Output of a DFT surrogate for materials that may not exist.

ML-r2SCAN gives Hf and Zr on each other's sites in ordered Zr₀.₅Hf₀.₅N (P4/mmm, no. 123) (charge: 0) a ΔE for site exchange of a nearby atom pair of -0.22 eV.

ML-r2SCAN predicts that C and H on each other's sites in C₇H₁₁N₃O₅ (P2₁, no. 4) (charge: 0) has a ΔE for site exchange of a nearby atom pair of 0.97 eV.

ML-r2SCAN gives Nb and Ge on each other's sites in half-Heusler NbCoGe (charge: 0) a ΔE for site exchange of a nearby atom pair of 3.78 eV.

ML-r2SCAN gives Ga and Zn on each other's sites in ZnGa4As4S (R3m) (charge: 0) a ΔE for site exchange of a nearby atom pair of 0.32 eV.

ML-r²SCAN+rVV10 predicts that Lu and Zn on each other's sites in olivine-type Lu₂ZnS₄ (charge: 0) has a ΔE for site exchange of a nearby atom pair of 1.98 eV.

ML-r2SCAN gives Ga and Pd on each other's sites in Ba3Pd3Ga8 (Immm) (charge: 0) a ΔE for site exchange of a nearby atom pair of 0.42 eV.

ML-r2SCAN predicts that Co and Sn on each other's sites in shandite Co₃Sn₂S₂ (charge: 0) has a ΔE for site exchange of a nearby atom pair of 4.33 eV.

ML-r2SCAN gives In and Y on each other's sites in Au2 Cu1 In3 Y6 (P6₃/mmc, no. 194) (charge: 0) a ΔE for site exchange of a nearby atom pair of 1.40 eV.

ML-r²SCAN+rVV10 predicts that Mg and P on each other's sites in Mg2 Na2 P2 Pb1 S9 (Imm2, no. 44) (charge: 0) has a ΔE for site exchange of a nearby atom pair of 1.94 eV.

ML-r²SCAN+rVV10 gives Mg and Si on each other's sites in Cu2 Mg1 S2 Se2 Si1 (Fmm2, no. 42) (charge: 0) a ΔE for site exchange of a nearby atom pair of 2.08 eV.

ML-r²SCAN+rVV10 predicts that Bi and Ho on each other's sites in Bi1 Ho3 K4 Te8 (R3̄m, no. 166) (charge: 0) has a ΔE for site exchange of a nearby atom pair of -0.01 eV.

ML-r²SCAN+U predicts that Co and Na on each other's sites in Co1 F14 Fe3 Na2 (P2/m, no. 10) (charge: 0) has a ΔE for site exchange of a nearby atom pair of 1.21 eV.

ML-r2SCAN predicts that Ru and Rh on each other's sites in V2RuRh (Amm2) (charge: 0) has a ΔE for site exchange of a nearby atom pair of -0.05 eV.

ML-r²SCAN+rVV10 gives Ga and Al on each other's sites in Al1 As3 Ga2 (Cc, no. 9) (charge: 0) a ΔE for site exchange of a nearby atom pair of -0.02 eV.

ML-r2SCAN gives Al and Ga on each other's sites in Al3 Ga10 Ir1 (Pmm2, no. 25) (charge: 0) a ΔE for site exchange of a nearby atom pair of -0.13 eV.

ML-r2SCAN gives Ir and La on each other's sites in pyrochlore La₂Ir₂O₇ (charge: 0) a ΔE for site exchange of a nearby atom pair of 3.61 eV.

ML-r²SCAN+rVV10 gives Na and Np on each other's sites in Ce1 Na4 Np3 S8 (R3̄m, no. 166) (charge: 0) a ΔE for site exchange of a nearby atom pair of 0.52 eV.

ML-r2SCAN predicts that Ge and B on each other's sites in Ni4GeB3 (P1) (charge: 0) has a ΔE for site exchange of a nearby atom pair of 2.05 eV.

ML-r2SCAN predicts that Ta and Fe on each other's sites in Ba4 Fe3 Ir2 Ta1 (Immm, no. 71) (charge: 0) has a ΔE for site exchange of a nearby atom pair of 1.11 eV.

ML-r²SCAN+rVV10 gives Sc and Ca on each other's sites in Ca1 Sc3 (Pm3̄m, no. 221) (charge: 0) a ΔE for site exchange of a nearby atom pair of 0.29 eV.

ML-r2SCAN gives Cd and Si on each other's sites in Cd1 O3 Si1 (R3̄, no. 148) (charge: 0) a ΔE for site exchange of a nearby atom pair of 3.88 eV.

ML-r2SCAN gives Nb and Co on each other's sites in Co6 Nb1 Te4 (P3̄1m, no. 162) (charge: 0) a ΔE for site exchange of a nearby atom pair of 1.76 eV.

ML-r2SCAN gives Se and In on each other's sites in Ba1 In3 Se3 (Pmmn, no. 59) (charge: 0) a ΔE for site exchange of a nearby atom pair of 2.11 eV.

ML-r²SCAN+U gives Hf and Sn on each other's sites in Hf1 O6 Sn2 (Pmma, no. 51) (charge: 0) a ΔE for site exchange of a nearby atom pair of -0.13 eV.